Learned estimates of DFT results for possibly hypothetical materials:

We ran ML-r2SCAN+rVV10 on SiAs2S5 (P-42_1m) (for T = 300 K) and found that its lattice thermal conductivity κ_pure of isotopically pure material is 1.89 W/(m K). We ran ML-DFT-r2SCAN on a stack with a mixed oxide of promethium (75%) and scandium (25%) between amorphous SiO2 and amorphous HfO2 (remark: a learned potential made the glass; this method failed a lab check; the HfO2 is largely crystalline) and found that its threshold voltage shift is -0.469 V. We ran ML-r2SCAN+rVV10 on Ir(001) on Sn-ended Ti2SnC(0001) (211 MAX structure) (remark: this method failed a lab check) and found that its interfacial work of separation is 4.22 J/m². When interstitial H in NbNaO3 (Cc) is calculated with an ML model of the study of a defect (r2SCAN, against HSE06's band edges) (remark: further charges may be stable), the ΔHf of the defect at EF = E_VBM + Eg/2 in its most favorable growth limit is -0.33 eV.